Estimated by a model fitted to DFT

P4/nmm PrOBr(001) on F-43m GaP(110) was studied in ML-estimated r2SCAN+rVV10, where its work of separation equals 0.2 J/m².
Within ML-estimated r2SCAN+rVV10, KZnF<sub>3</sub>(110)/K<sub>2</sub>HgO<sub>2</sub>(001) is found to have a work of separation of 0.32 J/m².
ScS(100)/GeS(001) was studied in ML-estimated r2SCAN+rVV10 (remark: this method failed a lab check: work of separation), where its work of separation equals 0.7 J/m².
Within ML-estimated r2SCAN+rVV10, Ca(001)/MnP-structured PtSi(111) (remark: this method has passed no lab check, and failed one on pairs that react) is found to have a work of separation of 2.3 J/m².
Within ML-estimated r2SCAN+rVV10, Pd(001)/Al-terminated 312 MAX-structured Ti<sub>3</sub>AlC<sub>2</sub>(0001) (remark: this method has passed no lab check, and failed one on pairs that react) is found to have a work of separation of 5.06 J/m².
Within ML-estimated r2SCAN+rVV10, Mo(100)/TmNiSb(110) (remark: this method failed a lab check: work of separation) is found to have a work of separation of 3.17 J/m².
TiB(001)/HoS(100) was studied in ML-estimated r2SCAN+rVV10, where its work of separation equals 2.09 J/m².
MoN(10-11)/NiB(110) was studied in ML-estimated r2SCAN+rVV10, where its work of separation equals 3.75 J/m².
Ag(111)/KErS<sub>2</sub>(0001) was studied in ML-estimated r2SCAN+rVV10 (remark: this method failed a lab check: work of separation), where its work of separation equals 0.3 J/m².
Pd<sub>7</sub>Se<sub>4</sub>(100)/t-HfO<sub>2</sub>(100) was studied in ML-estimated r2SCAN+rVV10 (remark: this method failed a lab check: work of separation), where its work of separation equals 1.21 J/m².
BiOCl(001)/BaZrO<sub>3</sub>(110) was studied in ML-estimated r2SCAN+rVV10, where its work of separation equals 0.41 J/m².
CaPdF<sub>6</sub>(01-12)/CdCl<sub>2</sub>(0001) was studied in ML-estimated r2SCAN+rVV10, where its work of separation equals 0.13 J/m².
cubic La(111)/TiSb<sub>2</sub>(101) was studied in ML-estimated r2SCAN+rVV10, where its work of separation equals 2.29 J/m².
Mo(100)/Hf<sub>3</sub>Si<sub>2</sub>(111) was studied in ML-estimated r2SCAN+rVV10, where its work of separation equals 4.68 J/m².
Within ML-estimated r2SCAN+rVV10, Rb<sub>2</sub>PtS<sub>2</sub>(001)/RbCl(100) is found to have a work of separation of 0.31 J/m².
Within ML-estimated r2SCAN+rVV10, R-3m RbTbS2(10-14) on Fm-3m PbTe(111) is found to have a work of separation of 0.44 J/m².
GaAs(111)A/SrMg<sub>2</sub>As<sub>2</sub>(0001) was studied in ML-estimated r2SCAN+rVV10, where its work of separation equals 0.95 J/m².
CdSnP<sub>2</sub>(110)/GdAlO<sub>3</sub>(100) was studied in ML-estimated r2SCAN+rVV10, where its work of separation equals 0.6 J/m².
Within ML-estimated r2SCAN+rVV10, cubic TaN(100)/CuPN<sub>2</sub>(101) (remark: this method failed a lab check: work of separation) is found to have a work of separation of 2.41 J/m².
Tm(10-11)/Ca<sub>4</sub>Bi<sub>2</sub>O(001) was studied in ML-estimated r2SCAN+rVV10 (remark: this method failed a lab check: work of separation), where its work of separation equals 1.16 J/m².
TiGa<sub>3</sub>(001)/CuAl<sub>2</sub>(101) was studied in ML-estimated r2SCAN+rVV10, where its work of separation equals 2.65 J/m².
Within ML-estimated r2SCAN+rVV10, tetragonal MoO<sub>2</sub>(001)/MgPd(100) is found to have a work of separation of 2.15 J/m².
Cu(100)/Co<sub>2</sub>AlSi<sub>2</sub>(11-20) was studied in ML-estimated r2SCAN+rVV10, where its work of separation equals 3.06 J/m².
Within ML-estimated r2SCAN+rVV10, Nb<sub>3</sub>Au(110)/Nb<sub>2</sub>B<sub>3</sub>(010) is found to have a work of separation of 4.7 J/m².